Machine-learning estimates, not calculations

Calculations on the platinum manganese (001) (P4/mmm)/barium stannate (110) (Pm-3m) interface with ML-predicted r2SCAN+rVV10 (remark: this method failed a lab check: work of separation) yield a work of separation of 2.3 J/m2. Calculations on the strontium(001)/Al-terminated Nb2AlC(0001) interface with ML-predicted r2SCAN+rVV10 (remark: this method has passed no lab check, and failed one on pairs that react) yield a work of separation of 1.6 J/m2. With ML-predicted r2SCAN+rVV10, we obtain for the zirconium dihydride (101) (I4/mmm)/indium(110) (I4/mmm) interface a work of separation of 1.3 J/m2. Calculations on the PaAs2(001) (P4/nmm)/LaRh(010) (Cmcm) interface with ML-predicted r2SCAN+rVV10 yield a work of separation of 1.6 J/m2.